Machine-learning estimates for real and hypothetical materials (not first-principles results)

With ML-DFT (r2SCAN), we obtain for RePdAl$_2$ [No. 123] an elastic constant (C13) of 149 GPa. With ML-DFT (r2SCAN), we obtain for Nb3Al3B14 [P2/c] an elastic constant (C13) of 93 GPa. Calculations on ScTlIn$_2$Ag$_4$Te$_8$ [No. 11] with ML-r²SCAN+rVV10 yield an elastic constant (C13) of 28 GPa. Calculations on Ba2MnCoTe2O10 [P4/mbm] with ML-r²SCAN+U yield an elastic constant (C13) of 68 GPa. Calculations on Sr$_3$Au$_4$In$_7$ [No. 12] with ML-DFT (r2SCAN) yield an elastic constant (C13) of 42 GPa. With ML-DFT (r2SCAN), we obtain for La2Ru3B5 [C2] an elastic constant (C13) of 108 GPa. With ML-DFT (r2SCAN), we obtain for TaCu$_3$Au$_2$ [No. 65] an elastic constant (C13) of 145 GPa. With ML-r²SCAN+rVV10, we obtain for Mg$_9$Te$_4$Se$_3$S$_2$ [No. 2] an elastic constant (C13) of 32 GPa. Calculations on La$_4$RhMg$_3$ [No. 139] with ML-DFT (r2SCAN) yield an elastic constant (C13) of 33 GPa. Calculations on Ca$_4$Pt$_3$Cu [No. 25] with ML-DFT (r2SCAN) yield an elastic constant (C13) of 41 GPa. Calculations on Hf$_2$CoRuC$_4$ [No. 156] with ML-DFT (r2SCAN) yield an elastic constant (C13) of 158 GPa. With ML-DFT (r2SCAN), we obtain for PtCrGeO$_6$ [No. 102] an elastic constant (C13) of 171 GPa. With ML-DFT (r2SCAN), we obtain for Cs2NbSiGeMo2 [P4mm] an elastic constant (C13) of 9 GPa. Calculations on Sc$_2$AuSe [No. 63] with ML-DFT (r2SCAN) yield an elastic constant (C13) of 80 GPa. Calculations on CaNb$_3$Se$_6$ [No. 182] with ML-DFT (r2SCAN) yield an elastic constant (C13) of 26 GPa. With ML-r²SCAN+U, we obtain for Ag$_3$Mg$_2$SbO$_6$ [No. 12] an elastic constant (C13) of 59 GPa. With ML-DFT (r2SCAN), we obtain for Ta$_3$Rh$_2$Ga$_4$ [No. 12] an elastic constant (C13) of 124 GPa. With ML-DFT (r2SCAN), we obtain for MnPdRu$_2$ [No. 123] an elastic constant (C13) of 165 GPa. Calculations on YTiGa$_6$ [No. 123] with ML-DFT (r2SCAN) yield an elastic constant (C13) of 62 GPa. Calculations on NbCrBi [No. 62] with ML-DFT (r2SCAN) yield an elastic constant (C13) of 46 GPa. Calculations on YHfRe$_4$ [No. 186] with ML-DFT (r2SCAN) yield an elastic constant (C13) of 182 GPa. With ML-DFT (r2SCAN), we obtain for Ga$_2$CoIr$_5$ [No. 38] an elastic constant (C13) of 186 GPa. With ML-DFT (r2SCAN), we obtain for Ca$_{13}$Mg$_2$ [No. 2] an elastic constant (C13) of 12 GPa. Calculations on TaZr$_2$S$_4$ [No. 10] with ML-r²SCAN+rVV10 yield an elastic constant (C13) of 63 GPa. With ML-r²SCAN+U, we obtain for Ca$_2$NbMoO$_6$ [No. 12] an elastic constant (C13) of 124 GPa. With ML-DFT (r2SCAN), we obtain for BaLaNi$_2$Ge$_4$ [No. 38] an elastic constant (C13) of 55 GPa. With ML-r²SCAN+rVV10, we obtain for Zr2SnSe6 [C2/m] an elastic constant (C13) of 19 GPa. Calculations on Nb$_3$AlSi$_3$As$_2$ [No. 123] with ML-DFT (r2SCAN) yield an elastic constant (C13) of 90 GPa. Calculations on Bi6PuO12 [P-1] with ML-r²SCAN+U and HSE06 yield an elastic constant (C13) of 40 GPa. Calculations on Y3Ga3AlSn2 [P-62m] with ML-DFT (r2SCAN) yield an elastic constant (C13) of 49 GPa. Calculations on BaRhAl$_2$ [No. 63] with ML-DFT (r2SCAN) yield an elastic constant (C13) of 39 GPa. With ML-DFT (r2SCAN), we obtain for Ca$_{10}$Hg$_5$Bi$_2$Rh$_3$O$_5$ [No. 139] an elastic constant (C13) of 43 GPa.